Surrogate-model predictions

ZnS (F-43m), Si migration by the interstitial mechanism, zinc-blende, charge +2
functional: ML-estimated hybrid DFT (HSE06)
migration barrier: 0.94 eV

AlAs, diffusion of the Ba_Al-V_Al complex, q=-4
functional: surrogate hybrid DFT (HSE06)
migration barrier: 2.44 eV

orthorhombic Si2N2O (Cmc21, no. 36), Ag_i diffusion, orthorhombic, q=+2
functional: ML-predicted hybrid DFT (HSE06)
migration barrier: 0.64 eV

Cu, diffusion of the La_Cu-V_Cu complex
functional: ML-DFT (r2SCAN)
migration barrier: 1.2 eV

monoclinic InGaZnO4 (P2/m, no. 10), Fe_i diffusion, ordered crystalline, q=0
functional: ML-hybrid DFT (HSE06)
migration barrier: 0.44 eV

TiO2 (I41/amd), I migration by the interstitial mechanism, anatase, charge -1
functional: surrogate DFT (r2SCAN)
migration barrier: 0.93 eV

hexagonal BeO (P63mc, no. 186), Pd_i diffusion, wurtzite, q=+2
functional: ML-estimated DFT (r2SCAN)
migration barrier: 1.52 eV

cubic In2O3 (Ia-3, no. 206), diffusion of the Te_O-V_O complex, bixbyite, q=0
functional: ML-DFT (r2SCAN)
migration barrier: 3.04 eV

monoclinic HfO2 (P21/c, no. 14), Fe_i diffusion, monoclinic, q=+1
functional: ML-estimated DFT (r2SCAN)
migration barrier: 2.86 eV

cubic Y3Al5O12 (Ia-3d, no. 230), S_i diffusion, garnet, q=+2
functional: estimated DFT (r2SCAN)
migration barrier: 0.94 eV

hexagonal WSe2 (P63/mmc, no. 194), Zr_i diffusion, bulk 2H, q=0
functional: estimated DFT (r2SCAN)
migration barrier: 1.64 eV

CdTe, N_i diffusion, q=-1
functional: ML-predicted hybrid DFT (HSE06)
migration barrier: 1.02 eV

SiC (P63mc), Sn migration by the interstitial mechanism, 4H, charge +1
functional: surrogate hybrid DFT (HSE06)
migration barrier: 3.15 eV

InP (F-43m), Pd migration by the interstitial mechanism, zinc-blende, charge +2
functional: ML-predicted DFT (r2SCAN)
migration barrier: 0.97 eV

hexagonal Si3N4 (P63/m, no. 176), Mg_i diffusion, β-phase, q=0
functional: ML-estimated DFT (r2SCAN)
migration barrier: 0.37 eV

cubic BN (F-43m, no. 216), diffusion of the Y_B-V_B complex, zinc-blende, q=-3
functional: ML-hybrid DFT (HSE06)
migration barrier: 3.72 eV

MgO, S_i diffusion, q=-2
functional: ML-predicted hybrid DFT (HSE06)
migration barrier: 1.76 eV

Rh, diffusion of the F_Rh-V_Rh complex
functional: ML-estimated DFT (r2SCAN)
migration barrier: 1.02 eV

LaAlO3 (R-3c), Ga migration by the interstitial mechanism, rhombohedral, charge +3
functional: ML-predicted hybrid DFT (HSE06)
migration barrier: 1.09 eV

Al2O3 (C2/m), Mo migration by the interstitial mechanism, θ-phase, charge +3
functional: ML-hybrid DFT (HSE06)
migration barrier: 1.75 eV

ZnSe (F-43m), Au migration by the interstitial mechanism, zinc-blende, charge +1
functional: ML-predicted DFT (r2SCAN)
migration barrier: 0.45 eV

rhombohedral YOF (R-3m, no. 166), Fe_i diffusion, rhombohedral, q=+3
functional: estimated DFT (r2SCAN)
migration barrier: 2.27 eV

GaN, diffusion of the Fe_Ga-V_Ga complex, q=+2
functional: estimated DFT (r2SCAN)
migration barrier: 2.75 eV

cubic Cu2O (Pn-3m, no. 224), Ti_i diffusion, cuprite, q=+1
functional: estimated DFT (r2SCAN)
migration barrier: 0.63 eV

monoclinic Ga2O3 (C2/m, no. 12), diffusion of the C_O-V_O complex, β-phase, q=+2
functional: ML-DFT (r2SCAN)
migration barrier: 2.39 eV

cubic BAs (F-43m, no. 216), diffusion of the Ti_B-V_B complex, zinc-blende, q=+2
functional: surrogate hybrid DFT (HSE06)
migration barrier: 3.87 eV

GaP, diffusion of the Y_Ga-V_Ga complex, q=-3
functional: ML-DFT (r2SCAN)
migration barrier: 2.34 eV

monoclinic ZrO2 (P21/c, no. 14), Ta_i diffusion, monoclinic, q=+4
functional: ML-hybrid DFT (HSE06)
migration barrier: 2.3 eV

Si, diffusion of the In_Si-V_Si complex, q=-2
functional: ML-DFT (r2SCAN)
migration barrier: 1.99 eV

GaAs, diffusion of the Si_As-V_As complex, q=-2
functional: surrogate DFT (r2SCAN)
migration barrier: 2.7 eV

Y2O3 (Ia-3), As migration by the interstitial mechanism, bixbyite, charge +5
functional: ML-DFT (r2SCAN)
migration barrier: 2.14 eV

AlN, Te_i diffusion, q=+1
functional: ML-predicted DFT (r2SCAN)
migration barrier: 1.41 eV